{"formula": "NiAl(110)–MgTiO₃(0001) interface", "xc": "ML-r²SCAN+rVV10 with HSE06 band edges", "Ec − EF at the interface [eV]": 1.34}
{"formula": "ordered Mg₀.₂₅Cd₀.₇₅Sb₀.₅P₁.₅", "sg": "P1, No. 1", "case": "(11̄0) surface", "xc": "ML-r²SCAN+rVV10", "E_surf [J/m^2]": 0.71}
{"formula": "graphite/1L-BiOI contact", "xc": "ML-r²SCAN+rVV10 with HSE06 band edges", "remark": "this method failed a lab check", "Ec − EF at the interface [eV]": -0.15}
{"formula": "Ga₂Cu₂Te₃O", "sg": "C2, No. 5", "case": "at 300 K", "xc": "ML-r²SCAN+rVV10", "lattice thermal conductivity without isotope scattering [W m-1 K-1]": 4.6}